According to ML-r2SCAN, Mg1 Mo1 V14 (P4/mmm) has a Debye temperature of 336 K.

According to ML-r2SCAN, Cu12RhAu3 (Pm-3m) has a stiffness coefficient c11 of 201 GPa.

According to ML-r2SCAN, Sc3OsAl2 (P4/mmm) (remark: probably metallic, and in good metals electrons carry most of the heat) has a minimum lattice thermal conductivity κ_min of 0.98 W/(m·K).

According to ML-r2SCAN+rVV10, a (001)-oriented surface of Be4 Li2 P2 Si1 (I4/mmm) (from the bulk band edges) has a conduction band minimum below the vacuum level of 2.28 eV.